{"compound": "amorphous 22.6Al₂O₃·39ZrO₂·35.2HfO₂·3.1Lu₂O₃", "method": "ML-r2SCAN with HSE06's shift", "remark": "a learned potential made the glass; this method failed a lab check", "estimated Tauc gap [eV]": 5.40}